These calculated values have been blurred a little, so none is exact

Task: estimate the approximate HSE06 result for the nitrogen-vacancy pair (N_O–V_O) in monoclinic ZnGaInO4 (No. 10) (ordered alloy).
Answer: E_bind for N_O[0] + V_O[2+] ⇌ (N_O-V_O)[2+] (energy released on pairing) -0.31 eV

Task: estimate the approximate HSE06 result for the boron-fluorine pair (B_Si–F_O) in tetragonal HfSiO4 (No. 141).
Answer: E_bind for neutral pair from neutral constituents (energy released on pairing) 6.82 eV

Q: What does approximate HSE06 give for Nb on Sn's site next to a vacancy of O in rutile SnO2 (P42/mnm)?
A: The E_bind for Nb_Sn[+] + V_O[0] ⇌ (Nb_Sn-V_O)[+] (energy released on pairing) is -0.02 eV.

Task: estimate the approximate HSE06 result for the lanthanum-lanthanum pair (La_Hf–La_Hf) in monoclinic HfO2 (No. 14) (remark: the host may rearrange around La_Hf–La_Hf(0)).
Answer: E_bind for La_Hf[0] + La_Hf[0] ⇌ (La_Hf-La_Hf)[0] (energy released on pairing) 0.11 eV

Q: What does approximate HSE06 give for the boron-phosphorus pair (B_Si–P_Si) in sinoite (Si2N2O)?
A: The E_bind for B_Si[-] + P_Si[-] ⇌ (B_Si-P_Si)[2-] (energy released on pairing) is -0.22 eV.

Task: estimate the approximate HSE06 result for the zirconium-zirconium pair (Zr_In–Zr_In) in bixbyite In2O3 (No. 206).
Answer: E_bind for Zr_In[+] + Zr_In[+] ⇌ (Zr_In-Zr_In)[2+] (energy released on pairing) -0.14 eV

Task: estimate the approximate HSE06 result for Ga on Si's site next to interstitial Cu in diamond cubic Si (Fd-3m).
Answer: E_bind for neutral pair from neutral constituents (energy released on pairing) 1.6 eV

Q: What does approximate HSE06 give for the hafnium-nitrogen pair (Hf_Ge–N_O) in α-quartz GeO2 (remark: the host may rearrange around Hf_Ge–N_O(+2); the host may rearrange around N_O(+2))?
A: The E_bind for Hf_Ge[0] + N_O[2+] ⇌ (Hf_Ge-N_O)[2+] (energy released on pairing) is 0.82 eV.

Q: What does approximate HSE06 give for Fe on Ga's site next to S on N's site in wurtzite GaN (P63mc)?
A: The E_bind for neutral pair from neutral constituents (energy released on pairing) is 0.97 eV.

Task: estimate the approximate HSE06 result for Cl on Te's site next to a vacancy of Te in zinc-blende CdTe (F-43m) (remark: the host may rearrange around Cl_Te–v_Te(-1)).
Answer: E_bind for EF at the CBM (energy released on pairing) 0.43 eV

Q: What does approximate HSE06 give for La on Zr's site next to Sc on Hf's site in HfZrO4 (Pc) (an ordered alloy) (remark: the host may rearrange around La_Zr–Sc_Hf(+2); the host may rearrange around La_Zr(+1); the host may rearrange around Sc_Hf(+1))?
A: The E_bind for La_Zr[+] + Sc_Hf[+] ⇌ (La_Zr-Sc_Hf)[2+] (energy released on pairing) is 1.18 eV.

Q: What does approximate HSE06 give for Sn on Ge's site next to a vacancy of Si in zinc-blende SiGe (F-43m) (an ordered alloy) (remark: Sn_Ge(0) can rearrange into a lower defect)?
A: The E_bind for Sn_Ge[0] + V_Si[0] ⇌ (Sn_Ge-V_Si)[0] (energy released on pairing) is 0.72 eV.

Task: estimate the approximate HSE06 result for the tellurium-hydrogen pair (Te_As–H_i) in B3 AlAs (remark: Te_As–H_i(+2) is lower with its parts further apart).
Answer: E_bind for Te_As[+] + H_i[+] ⇌ (Te_As-H_i)[2+] (energy released on pairing) -0.67 eV

Task: estimate the approximate HSE06 result for Ca on Ga's site next to Li on Ga's site in beta-Ga2O3 (C2/m).
Answer: E_bind for Ca_Ga[-] + Li_Ga[2-] ⇌ (Ca_Ga-Li_Ga)[3-] (energy released on pairing) -1.07 eV

Task: estimate the approximate HSE06 result for the nitrogen-nitrogen pair (N_C–N_C) in cubic C (No. 227).
Answer: E_bind for neutral pair from neutral constituents (energy released on pairing) 3.94 eV

Task: estimate the approximate HSE06 result for Al on Y's site next to a vacancy of O in cubic Y2O3 (Ia-3).
Answer: E_bind for Al_Y[0] + V_O[0] ⇌ (Al_Y-V_O)[0] (energy released on pairing) 0.18 eV